Approximate values from a learned model for known or invented materials (not simulated directly).

ML-r2SCAN meta-GGA predicts that hexagonal Mg₃SrTiWO₉ [P6₃mc] (300 K) has a κL (isotopically pure) of 2.65 W/mK.
ML-r2SCAN meta-GGA predicts that GaSbO3 [F-43m] (temperature: 300) has an average lattice thermal conductivity κL at 300 K without isotope scattering (Boltzmann transport equation, r2SCAN) of 4.3 W/mK.
ML-r2SCAN meta-GGA gives rhombohedral La₃LuO₆ [R3̄] (300 K) a κL (isotopically pure) of 6.8 W/mK.
ML-r2SCAN meta-GGA gives MgSr3O4 [R-3] (temperature: 300) an average lattice thermal conductivity κL at 300 K without isotope scattering (Boltzmann transport equation, r2SCAN) of 3.15 W/mK.
ML-r2SCAN meta-GGA predicts that CuAl2AsSe2 [I-4m2] (temperature: 300) has an average lattice thermal conductivity κL at 300 K without isotope scattering (Boltzmann transport equation, r2SCAN) of 9.1 W/mK.
ML-r2SCAN meta-GGA predicts that tetragonal Sr₂GaTaO₆ (strontium gallium tantalate) [I4/m] (300 K) has a κL (isotopically pure) of 4.4 W/mK.
ML-r2SCAN meta-GGA predicts that V2SeO6 [Pnnm] has an average lattice thermal conductivity κL at 300 K without isotope scattering (Boltzmann transport equation, r2SCAN) of 6.1 W/mK.
ML-r2SCAN meta-GGA predicts that tetragonal Mg₁₈Ga₂CoC₆N₂₁ [I4mm] (300 K) has a κL (isotopically pure) of 8.2 W/mK.